| Formula | Symmetry | System | Functional | Remark | Result |
|---|---|---|---|---|---|
| GeC | P3m1, trigonal | neutral missing germanium atom (VGe), Ge-rich | ML-r²SCAN | - | energy of formation 5.1 eV |
| titanium germanium aluminum oxide glass (Ge/(Ti+Ge+Al) = 0.33, Al/(Ti+Ge+Al) = 0.06) | - | - | ML-r²SCAN | a learned potential made the glass | total dielectric constant (electronic + ionic) 16 |
| 1L-GaS/VN(100) | - | - | ML-r2SCAN+rVV10 with HSE06 band edges | this method failed a lab check | electron injection barrier 0.4 eV |
| SiTaSrON glass (21.1 at.% Si, 11.4 at.% Ta, 3.2 at.% Sr, 45 at.% O and 19.3 at.% N) | - | - | ML-r²SCAN | a learned potential made the glass | estimated band gap E_g including band-tail states 2.6 eV |